amorphous Hf42Ni27La21Mg10 oxynitride with 64% N by ML-r2SCAN with HSE06's shift (remark: a learned potential made the glass; this method failed a lab check) → predicted Tauc-plot optical bandgap 2.89 eV
melt-quenched amorphous hafnium scandium oxide (Sc/(Hf+Sc) = 0.38) by ML-r2SCAN with HSE06's shift (remark: a learned potential made the glass; this method failed a lab check) → predicted Tauc-plot optical bandgap 5.44 eV
amorphous La56Zr44 oxynitride with 50% N by ML-r2SCAN with HSE06's shift (remark: a learned potential made the glass; this method failed a lab check) → predicted Tauc-plot optical bandgap 2.92 eV
melt-quenched amorphous Te-Si-In (17 at.% Si and 12 at.% In, balance Te) by ML-r2SCAN with HSE06's shift (remark: a learned potential made the glass; this method failed a lab check) → predicted Tauc-plot optical bandgap 0.94 eV